Compound  Symmetry  System  Method  Remark  Result
C2/c LuNbO4(010) on P6/mmm NbAu2(10-10)  -  -  ML-r²SCAN+rVV10  this method failed a lab check  work of separation 2.4 J/m²
LiB5O2N4  #115  -  ML-r²SCAN+U  -  predicted bandgap 5.3 eV
Ag4Ni5Mg  #12  -  ML-PBEsol  -  bulk modulus K 143 GPa
IrMgNaH6  #166  (0001) facet  ML-r²SCAN+rVV10  -  surface energy per unit area 0.3 J/m²
Sn6Ga9In8Ge4  #115  -  ML-r2SCAN  -  plasma energy ħω_p 4.0 eV
Ce3La2CaRa2O12  #38  -  ML-r2SCAN  -  bulk modulus K 117 GPa
NiCu2Cl6  #12  -  ML-r²SCAN+U+rVV10 and HSE06  -  ε(0) 5.9
ScV2Mg4  F222  -  ML-r2SCAN  -  bulk modulus K 53 GPa
Mg4Au3Th2Si2  #65  (100) facet  ML-r2SCAN  -  work function 3.9 eV
Zr0.7Nb0.25Ba0.05O2.07 glass  -  -  ML-r²SCAN+rVV10  a learned potential made the glass  mass density 5.3 g/cm³
Re4CsO12  #229  -  ML-r2SCAN  without LO-TO splitting  maximum zone-center phonon frequency (no LO-TO splitting) 801 cm^-1
trizinc tellurate (Zn3TeO6)  #15  (110) facet  ML-r2SCAN  -  IP 6.9 eV
GaCd2O2N  #36  (100) facet  ML-r²SCAN+rVV10  -  IP 5.3 eV
amorphous Al40B32Sr21Si7 oxide  -  -  ML-r2SCAN  a learned potential made the glass  DC dielectric constant 7.4
InP0.625As0.375–In0.125Al0.6875Ga0.1875Sb heterointerface grown on GaSb(001)  -  -  ML-HSE06+SOC  this method failed a lab check  electron barrier from InAs0.375P0.625 into In0.125Al0.6875Ga0.1875Sb 1.1 eV
CsAlO2  C2/c  -  ML-r2SCAN  -  electronic dielectric permittivity ε_el (r2SCAN meta-GGA) 2.8